# Estimates from a network trained on simulations

Within ML-r2SCAN+rVV10 with HSE06 band edges, ZrO2 (101) (P42/nmc)/MoSe2 (0001) (P63/mmc), fit 2 is found to have a hole barrier from ZrO2 into MoSe2 of -2.69 eV.
Bi2O3 (010) (P21/c)/Ba2NF (01-12) (R-3m), fit 3 was studied in ML-r2SCAN+rVV10 with HSE06 band edges, where its hole barrier from Bi2O3 into Ba2NF equals -1.82 eV.
Within ML-r2SCAN+rVV10 with HSE06 band edges, Ga2O3 (0001) (R-3c)/ThOS (001) (P4/nmm) is found to have a hole barrier from Ga2O3 into ThOS of -1.10 eV.
Within ML-r2SCAN+rVV10 with HSE06 band edges, I4/mmm Ba2ZrO4(001) on Pm-3m PbTiO3(110) is found to have a hole barrier from Ba2ZrO4 into PbTiO3 of 0.00 eV.
Within ML-r2SCAN+rVV10 with HSE06 band edges, MgSe (100) (Fm-3m)/BaSiF6 (11-20) (R-3m) is found to have a hole barrier from MgSe into BaSiF6 of 5.54 eV.
InGa3N4 (010) (Cm) [wurtzite (11-20)]/MoTe2 (0001) (P63/mmc) was studied in ML-r2SCAN+rVV10 with HSE06 band edges, where its hole barrier from InGa3N4 into MoTe2 equals -0.64 eV.
CaO (100) (Fm-3m)/RbErS2 (0001) (R-3m) was studied in ML-r2SCAN+rVV10 with HSE06 band edges (remark: 4f levels left out), where its hole barrier from CaO into RbErS2 equals -3.01 eV.
Within ML-r2SCAN+rVV10 with HSE06 band edges, Fm-3m NdN(100) on Fm-3m KCl(100) (remark: 4f levels left out) is found to have a hole barrier from NdN into KCl of 4.19 eV.